Estimated by a model fitted to DFT

Within ML-estimated r²SCAN+rVV10, P4/mmm MnPt(001) covered by Pnnm CrB4(100) is found to have a work of separation (WoS) of 5.52 J m-2.
P-3m1 Ge2As2Te5(0001) covered by Fd-3m ZrMo2(111) was studied in ML-estimated r²SCAN+rVV10 (remark: this method failed a lab check: work of separation), where its work of separation (WoS) equals 2.79 J m-2.